Machine-learning estimates for real and hypothetical materials (not calculations)

CuGa2Sn2 intermetallic (space group P4/mbm, no. 127) by ML-r2SCAN -> (ρλ)_max (worst transport axis) 11 ×10⁻¹⁶ Ω m²
La24Ga2Cu4Ir2Pd (space group P1) by ML-r2SCAN -> (ρλ)_max (worst transport axis) 46 ×10⁻¹⁶ Ω m²
UNi9Ge2 (space group I41/amd) by ML-r2SCAN -> (ρλ)_max (worst transport axis) 38 ×10⁻¹⁶ Ω m²
gamma-As2Rh2Sr by ML-r2SCAN -> (ρλ)_max (worst transport axis) 17 ×10⁻¹⁶ Ω m²
Sr4Al10Ir3O3 (strontium aluminum iridium oxide) (space group P4/mmm, no. 123) by ML-r2SCAN -> (ρλ)_max (worst transport axis) 111 ×10⁻¹⁶ Ω m²
GdMg (space group P4/mmm) by ML-r2SCAN -> (ρλ)_max (worst transport axis) 28 ×10⁻¹⁶ Ω m²
V3AlBi intermetallic (space group R3m, no. 160) by ML-r²SCAN+rVV10 -> (ρλ)_max (worst transport axis) 43 ×10⁻¹⁶ Ω m²
Ru2CuGa intermetallic (space group I4/mmm, no. 139) by ML-r2SCAN -> (ρλ)_max (worst transport axis) 16 ×10⁻¹⁶ Ω m²